{"compound": "BiInSe3", "space_group": "R3m", "method": "ML-r2SCAN and PBEsol+U", "static dielectric constant": 44.0}
{"compound": "Al₄Sr₃Zn", "space_group": "P6₃mc", "method": "ML-r²SCAN", "estimated band gap [eV]": 0.00}
{"compound": "B₂HfO₅", "space_group": "C2/c", "method": "ML-r2SCANh", "electronic permittivity": 3.04}
{"compound": "InAlAs₂ (110) with a Pd₅B₂ overlayer", "method": "ML-r²SCAN", "interface energy [J/m²]": 0.43}